Machine-learning estimates for real and hypothetical materials (not calculations)

When AsSeS2 (P1) is calculated with ML-DFT-HSE06, the high-frequency dielectric constant is 5.25. We ran ML-r²SCAN+rVV10 on tetragonal WB(112) on a cubic KBr(100) substrate (remark: this method failed a lab check) and found that its interface separation energy is 0.49 J/m^2. When an a-Ta0.6Al0.4O2.1/In2AsP gate stack is calculated with ML-r²SCAN with hybrid band edges (remark: a learned potential made the glass; this method failed a lab check), the CBO (Ta0.6Al0.4O2.1 relative to In2AsP) is 2.65 eV. When the (001) surface plane of Ag2ZnTiO4 (P2/m) is calculated with ML-DFT-r2SCAN, the ionisation energy is 4.65 eV. When Ti2Cr3Si4 (P21/c) is calculated with ML-DFT-r2SCAN, the ωp is 1.82 eV. When a-Te65As24Sb11 is calculated with ML-r²SCAN with HSE06's shift (remark: a learned potential made the glass; this method failed a lab check), the predicted Tauc bandgap Eg is 0.60 eV. We ran ML-DFT-HSE06 on C22H28Cd2Cl2N4O6 (P-1) and found that its predicted E_gap is 4.19 eV. We ran ML-r²SCAN+rVV10 on La3In9Sb4As8 (R3) (remark: without LO-TO splitting) and found that its maximum zone-center phonon frequency (no LO-TO splitting) is 215 cm-1. We ran ML-r²SCAN+rVV10 on single-layer TiS3 in contact with ZrN(100) and found that its unrelaxed work of separation W_sep is 2.78 J/m^2. We ran ML-DFT-r2SCAN on La5CuGa4 (P4/mmm) and found that its ωp is 3.19 eV. We ran ML-r²SCAN with HSE06 band edges on a film of Lu5Si3 on Si(110), with interfacial Sn (remark: this method failed a lab check) and found that its Ec − EF at the interface is 0.34 eV. We ran an ML model of the study of adsorption in HSE06 (starting from r²SCAN's structures) on the (010) surface plane of YCo (Cmcm) and found that its adsorption energy E_ads of OH calculated with the HSE06 hybrid functional is -1.91 eV.